Machine-learning estimates.

| Formula | Symmetry | System | Functional | Surface energy [J/m^2] |
|---|---|---|---|---|
| potassium hexafluorohafnate | R-3m, No. 166 | (01-12) face | ML-DFT-r2SCAN | 0.27 |
| Tm6ThO12 | P1 | (1-10) surface | ML-DFT-r2SCAN | 1.09 |